BaAgAuGeO₄ (#5); ML-r2SCAN+rVV10; phonon cutoff frequency: 786 cm^-1